Approximate values from a learned model for real and hypothetical materials.

With ML-r²SCAN with HSE06 band edges, we obtain for MoRh3 on top of AlGaAs2 (001) (remark: this method failed a lab check) an n-SBH of 0.96 eV.
With ML-r²SCAN+U, we obtain for La2NiGeO6 (P21/c) a compression modulus of 175 GPa.
With ML-TASK, we obtain for Cu2SiMoS5 (P-1) an estimated bandgap energy of 0.73 eV.
Calculations on a L12 NbRh3 (110)/monoclinic ZrS3 (001) stack with ML-r²SCAN+rVV10 with HSE06 band edges (remark: this method failed a lab check) yield an n-SBH of 0.21 eV.
Calculations on the (100) surface of PrGdNi2Sb4 (F-43m) with ML-RPBE yield an E_ads(H) from RPBE of -0.13 eV.
Calculations on Sr4ZnCo10Rh3 (P-62m) with ML-DFT (r2SCAN) yield a plasma frequency of 2.78 eV.
Calculations on Hg0.375Mg0.625Te/In0.1875Al0.3125Ga0.5Sb on In0.75Ga0.25Sb(001) with ML-HSE06 + SOC (remark: this method failed a lab check) yield a conduction band offset ΔEc (positive if lower in Hg0.375Mg0.625Te) of -0.11 eV.
Calculations on an interstitial hydrogen atom in CdSbP (C2) with ML-r²SCAN+rVV10 with HSE06 band edges (remark: further charges may be stable) yield a (+/0) thermodynamic transition level above the valence band edge of 0.69 eV.
With ML-hybrid DFT (HSE06), we obtain for a chlorine atom occupying a tellurium lattice site in barium telluride (BaTe) (Pnma) (remark: further charges may be stable) a (+/0) thermodynamic transition level above the valence band edge of 2.01 eV.
Calculations on the K0.5Ag0.5TaO3/Ca0.5Pb0.5SnO3 interface grown on SrTiO3(001) with an ML model of a dielectric-dependent hybrid + SOC (remark: this method failed a lab check) yield a valence band offset ΔEv (positive if lower in Ca0.5Pb0.5SnO3) of -0.64 eV.
With ML-hybrid DFT (HSE06), we obtain for BiGaIr2Se6 (P21/m) an estimated bandgap energy of 1.20 eV.
Calculations on the Sr-terminated SrHfO3 (101)–CuAu (101) interface with ML-r²SCAN+rVV10 with HSE06 band edges yield an n-SBH of 2.98 eV.
Calculations on an interstitial hydrogen atom in Na3SbO3 (I-43m) with ML-r²SCAN with HSE06 band edges (remark: further charges may be stable) yield a (0/-) thermodynamic transition level above the valence band edge of 2.74 eV.
With ML-DFT (r2SCAN), we obtain for a-Y–Si–O–N (38 at.% Y, 2.9 at.% Si, 52.1 at.% O and 7.1 at.% N) (remark: a learned potential made the glass) a low-frequency dielectric constant of 18.7.
With ML-r²SCAN+rVV10, we obtain for Ca and Sn on each other's sites in Ca4SnTe5 (P-3m1) (charge: 0) a defect formation energy E_form of a closely spaced antisite pair of -0.15 eV.
With ML-r²SCAN+rVV10, we obtain for BaFe2GeSe6 (P21) an estimated bandgap energy of 0.95 eV.
With ML-DFT (r2SCAN), we obtain for aluminum vanadate (AlVO4) (I-4) a clamped-ion permittivity ε∞ computed with the r2SCAN functional of 2.51.
Calculations on a vacancy on the sulfur sublattice in silver indium sulfide (AgInS2) (R-3m) with ML-r²SCAN with HSE06 band edges (remark: further charges may be stable) yield a (+/0) thermodynamic transition level above the valence band edge of 0.88 eV.
With ML-DFT (r2SCAN), we obtain for Sc7MnCo7Se2O27 (Pnma) an estimated bandgap energy of 0.66 eV.
With ML-DFT (r2SCAN), we obtain for a-Si–Al–La–O–N (18.8 at.% Si, 15.5 at.% Al, 6.5 at.% La, 36.1 at.% O and 23.1 at.% N) (remark: a learned potential made the glass) a low-frequency dielectric constant of 11.1.
Calculations on the Na impurity in Pd at T = 600 K with ML-DFT (r2SCAN) yield a grain boundary segregation free energy of -0.24 eV.
Calculations on a hexagonal La (0001)/tetragonal ZnF2 (110) stack with ML-r²SCAN+rVV10 (remark: this method failed a lab check) yield a work per unit area to separate the interface into two free surfaces of 2.16 J/m².
With ML-hybrid DFT (HSE06), we obtain for a-Y19.8Si13.4Sc4.1O62.7 (remark: a learned potential made the glass) an estimated bandgap energy with band tails included of 5.54 eV.
Calculations on Sc14Co3Ga3 (P42/nmc) with ML-DFT (r2SCAN) yield a compression modulus of 75 GPa.